Estimated by a model fitted to DFT

Calculations on Al migration by the interstitial mechanism in Si3N4 [P63/m] (β-phase, charge -1) with ML-predicted r2SCAN yield a migration barrier of 0.49 eV. Calculations on N_int^-1 in wurtzite ZnO with ML-r2SCAN yield a diffusion barrier of 1.56 eV. Calculations on Ta-site Pt with an adjacent Ta vacancy in TaC (rock-salt) with surrogate r2SCAN yield a hopping barrier for long-range diffusion of 4.53 eV. Calculations on the Fe_Zr–V_Zr complex in charge state -3 in ZrO2 [P21/c] (monoclinic) with ML-r2SCAN yield a long-range migration barrier of 2.76 eV. Calculations on W interstitial, q = +4 in ZnSe (zinc-blende) with estimated r2SCAN yield a migration enthalpy of 1.54 eV. Calculations on vacancy-mediated vanadium diffusion on the C sublattice in 4H-SiC [No. 186] (singly positive) with surrogate DFT-r2SCAN yield a migration barrier of 5.29 eV. With ML-r2SCAN, we obtain for diffusing Ta interstitials in the +5 charge state in zircon, ZrSiO4 an energy barrier for diffusion (excluding formation) of 1.14 eV. Calculations on Hf migration by the vacancy mechanism in ZnS [F-43m] (zinc-blende, on Zn's site, paired with a vacancy of Zn, charge -2) with ML-predicted r2SCAN yield a migration barrier of 1.74 eV. With ML-r2SCAN, we obtain for the -1 state of the Ca_Si-V_Si pair in Si [Fd-3m] (diamond-cubic) a diffusion barrier of 2.48 eV. Calculations on the +5 state of interstitially diffusing P in Si2N2O [Cmc21] (orthorhombic) with ML-r2SCAN yield a migration barrier of 2.29 eV. With ML-estimated r2SCAN, we obtain for interstitially diffusing Ga in the 0 charge state in ZnTe [F-43m] (zinc-blende) a migration enthalpy of 0.91 eV. With ML-estimated r2SCAN, we obtain for Sb migration by the vacancy mechanism in Co [P63/mmc] (hcp, on Co's site, paired with a vacancy of Co) an energy barrier for diffusion (excluding formation) of 0.89 eV. Calculations on the Al_N–V_N complex in WC-type TaN with surrogate r2SCAN yield a migration barrier of 5.06 eV. Calculations on interstitial Re, q = +2 in bixbyite In2O3 with ML-r2SCAN yield a rate-limiting migration barrier of 1.76 eV. With estimated r2SCAN, we obtain for the Sb_Al-V_Al pair, q = -1 in θ-Al2O3 a hopping barrier for long-range diffusion of 3.18 eV. Calculations on the +1 state of interstitial N atoms in GeO2 (α-quartz) with surrogate HSE06 yield a migration barrier of 1.59 eV. With ML-predicted r2SCAN, we obtain for Ni migration by the interstitial mechanism in SiGe [F-43m] (ordered zinc-blende, charge 0) a hopping barrier for long-range diffusion of 0.42 eV. Calculations on substitutional Zr on the Ga sublattice diffusing with a Ga vacancy carrying total charge -4 in GaSb [F-43m] (zinc-blende) with ML-predicted r2SCAN yield a long-range migration barrier of 2.02 eV. With estimated r2SCAN, we obtain for Mo substituting Cd and migrating via a Cd vacancy carrying total charge -2 in zinc-blende CdTe a migration barrier of 1.36 eV. Calculations on Sn_N–V_N pair in TiN (rock-salt) with surrogate r2SCAN yield a migration barrier of 4.04 eV. Calculations on vacancy-mediated I_O (V_O partner) carrying total charge +3 in litharge-type SnO with surrogate r2SCAN yield an energy barrier for diffusion (excluding formation) of 1.81 eV. Calculations on Ta in interstitial configuration, q = +4 in SnO2 [P42/mnm] (rutile) with ML-r2SCAN yield a migration enthalpy of 1.24 eV. Calculations on Si migration by the interstitial mechanism in AlN [P63mc] (wurtzite, charge +2) with surrogate HSE06 yield a kinetic barrier to long-range diffusion of 1.39 eV. With ML-HSE06, we obtain for Au migration by the interstitial mechanism in LaAlO3 [R-3c] (rhombohedral, charge +3) a migration enthalpy of 2.22 eV.